# Output of a DFT surrogate for materials that may not exist

According to ML-r2SCAN+rVV10, Ba₂YHfFeBi₅ [P1̄] has a daylight through a 10 nm film of 33.0 %.
According to ML-r2SCAN, Hf₃In₂GaNiPt [Cm] has an elastic constant (C33) of 205 GPa.